Estimates, from a fitted model

Each compound, then its ML-estimated elastic constant C33 [GPa]
TbSIn5 is 100
K3CrMnS8 [No. 160] is 38